Estimates for ideal, clean interfaces

| compound | functional | remark | work of separation [J/m²] |
|---|---|---|---|
| TaO₂ (100) with a ScAl₃ (100) overlayer | ML-estimated r2SCAN+rVV10 | - | 1.71 |
| AgI (100) with a MoP (101̄0) overlayer | ML-estimated r2SCAN+rVV10 | this method failed a lab check: work of separation | 0.61 |
| V₃Ge (111) with a Mo (110) overlayer | ML-estimated r2SCAN+rVV10 | - | 4.76 |
| BaAg₅ (112̄1) with a Li (100) overlayer | ML-estimated r2SCAN+rVV10 | - | 1.34 |
| GeAsSe (001) with a Gd₃BiO₃ (001) overlayer | ML-estimated r2SCAN+rVV10 | - | 0.55 |
| Ti₃InN (110) with a FeCo (110) overlayer | ML-estimated r2SCAN+rVV10 | - | 4.61 |
| HfTe₃ (001) with a Ni₃N (0001) overlayer | ML-estimated r2SCAN+rVV10 | - | 1.86 |
| P63/mmc InSe(0001) on P63mc BeO(10-10) | ML-estimated r2SCAN+rVV10 | - | 0.29 |
| MgAl₂C₂ (0001) with a LaB₆ (111) overlayer | ML-estimated r2SCAN+rVV10 | this method failed a lab check: work of separation | 1.15 |
| ZrOS (100) with a Ba₂ZnO₃ (001) overlayer | ML-estimated r2SCAN+rVV10 | - | 1.98 |
| LaOS (110) with a Pa (110) overlayer | ML-estimated r2SCAN+rVV10 | this method failed a lab check: work of separation | 3.32 |
| P6/mmm NbAu2(11-20) on Fm-3m Rh(110) | ML-estimated r2SCAN+rVV10 | - | 4.6 |
| P6/mmm ThNi2(10-10) on Pm-3n Nb3Sn(110) | ML-estimated r2SCAN+rVV10 | - | 5.23 |
| MgPd (110) with a Ti₃B₄ (001) overlayer | ML-estimated r2SCAN+rVV10 | - | 2.58 |
| Pm-3m K3OI(100) on F-43m ZnS(110) | ML-estimated r2SCAN+rVV10 | - | 0.96 |
| SrCN₂ (112̄0) with a Na₂O (111) overlayer | ML-estimated r2SCAN+rVV10 | - | 0.49 |
| NiAl(110) on ScPO4(100) (zircon structure) | ML-estimated r2SCAN+rVV10 | this method failed a lab check: a work of adhesion's change between two substrates | 0.54 |
| SiSe₂ (010) with an Au (110) overlayer | ML-estimated r2SCAN+rVV10 | this method failed a lab check: work of separation | 0.6 |
| Hf₂Te (001) with an YbHg (100) overlayer | ML-estimated r2SCAN+rVV10 | - | 1.47 |
| F-43m AlP(100) on Pnma Sb2S3(101) | ML-estimated r2SCAN+rVV10 | - | 0.87 |
| CuGaSe₂ (110) with a Ba₃SnO (110) overlayer | ML-estimated r2SCAN+rVV10 | this method failed a lab check: work of separation | 1.28 |
| Ba₃SiO₅ (001) with a GdSb (100) overlayer | ML-estimated r2SCAN+rVV10 | this method failed a lab check: work of separation | 0.81 |
| YTaO₄ (001) with a Pd₂B (101) overlayer | ML-estimated r2SCAN+rVV10 | this method failed a lab check: work of separation | 1.14 |
| Rh(001) on TaN(10−11) (ε-TaN structure) | ML-estimated r2SCAN+rVV10 | this method has passed no lab check, and failed one on pairs that react | 4.21 |
| CsN₃ (112) with a TaMoN (001) overlayer | ML-estimated r2SCAN+rVV10 | this method failed a lab check: work of separation | 1.05 |
| CuInS₂ (101) with a Rh (111) overlayer | ML-estimated r2SCAN+rVV10 | this method failed a lab check: work of separation | 2.2 |
| P6/mmm ScB2(11-20) on P63/mmc Er(10-10) | ML-estimated r2SCAN+rVV10 | - | 3.79 |
| Ca₂Ta₂O₇ (110) with a PdCoO₂ (0001) overlayer | ML-estimated r2SCAN+rVV10 | this method failed a lab check: work of separation | 1.2 |
| FeNi (001) with a Ni₃Se₂ (011̄2) overlayer | ML-estimated r2SCAN+rVV10 | - | 2.84 |
| rhombohedral CuAlO₂ (112̄0) with an Ag₃Sn (001) overlayer | ML-estimated r2SCAN+rVV10 | this method failed a lab check: work of separation | 0.8 |
| HgIn (112̄0) with a V₂AlC (0001) overlayer | ML-estimated r2SCAN+rVV10 | - | 2.76 |
| Bi₂Ru₂O₇ (100) with a TiSe (101̄0) overlayer | ML-estimated r2SCAN+rVV10 | - | 0.79 |